These calculated values have been blurred a little, so none is exact

approximate HSE06 hybrid DFT predicts that the Mg_Hf-Y_Hf complex in monoclinic HfO2 [P21/c, monoclinic] has a (0/-) level's depth below the conduction band minimum of 4.98 eV.